| compound | space group | system | theory | remark | result |
|---|---|---|---|---|---|
| Zn0.375Cd0.625S0.6875Te0.3125/AlAs0.3125Sb0.6875 on CdS0.5625Se0.4375(110) | - | - | ML-HSE06 + spin-orbit coupling | this method failed a lab check | valence band offset E_v(Zn0.375Cd0.625S0.6875Te0.3125) − E_v(AlAs0.3125Sb0.6875) -0.85 eV |
| Al (aluminum) | Fm-3m | Nb in dilute solid solution | ML-r²SCAN | - | ΔH_sol (elemental solute reference) -1.10 eV |